crystal  functional  remark  predicted Tauc gap [eV]
amorphous Ge45Se35Te20  ML-r²SCAN with HSE06's shift  a learned potential made the glass; this method failed a lab check  0.70
non-crystalline As0.06Te0.04Se0.9  ML-r²SCAN with HSE06's shift  a learned potential made the glass; this method failed a lab check  1.36
non-crystalline LaAlOxNy (La:Al = 61:39, O:N = 67:33)  ML-r²SCAN with HSE06's shift  a learned potential made the glass; this method failed a lab check  3.42
non-crystalline La0.94Y0.06O1.5  ML-r²SCAN with HSE06's shift  a learned potential made the glass; this method failed a lab check  4.87
non-crystalline Ti0.36Hf0.29Al0.21Y0.14O1.825  ML-r²SCAN with HSE06's shift  a learned potential made the glass; this method failed a lab check  4.34
non-crystalline Hf0.48Mg0.27Al0.25O1.605  ML-r²SCAN with HSE06's shift  a learned potential made the glass; this method failed a lab check  5.68
amorphous Al90Lu10 oxide  ML-r²SCAN with HSE06's shift  a learned potential made the glass; this method failed a lab check  5.66
amorphous Si55Hf45 oxide  ML-r²SCAN with HSE06's shift  a learned potential made the glass; this method failed a lab check  6.06
amorphous La33Zr34Y20Nb13 oxide  ML-r²SCAN with HSE06's shift  a learned potential made the glass; this method failed a lab check  4.73
non-crystalline Sn0.82W0.1Ga0.08O2.06  ML-r²SCAN with HSE06's shift  a learned potential made the glass; this method failed a lab check  2.84
amorphous Ga52Y48 oxide  ML-r²SCAN with HSE06's shift  a learned potential made the glass; this method failed a lab check  4.40
non-crystalline In0.31Ge0.11Te0.52S0.06  ML-r²SCAN with HSE06's shift  a learned potential made the glass; this method failed a lab check  0.75
amorphous Sb30S52Te18  ML-r²SCAN with HSE06's shift  a learned potential made the glass; this method failed a lab check  1.13
amorphous Hf57Zr39Bi4 oxide  ML-r²SCAN with HSE06's shift  a learned potential made the glass; this method failed a lab check  4.90
non-crystalline Si0.39B0.36P0.25O1.945  ML-r²SCAN with HSE06's shift  a learned potential made the glass; this method failed a lab check  7.79
non-crystalline La0.54Zn0.42Ti0.04O1.31  ML-r²SCAN with HSE06's shift  a learned potential made the glass; this method failed a lab check  4.08